{"compound": "(010) triclinic CaAl2Si2O8 surface", "space_group": "P-1", "method": "ML-r2SCAN meta-GGA", "position of filled surface states above the valence band edge [eV]": 0.7}
{"compound": "(11-20) rhombohedral BeS surface", "space_group": "R3m", "method": "ML-r2SCAN meta-GGA", "position of filled surface states above the valence band edge [eV]": 0.30}
{"compound": "Ca6In2Mo2P6O33", "space_group": "P-1", "system": "(001) surface", "method": "ML-r2SCAN meta-GGA", "position of filled surface states above the valence band edge [eV]": 0.31}
{"compound": "(120) tetragonal Ba4CaF10 surface", "space_group": "I4/m", "method": "ML-r2SCAN meta-GGA", "position of filled surface states above the valence band edge [eV]": 0.33}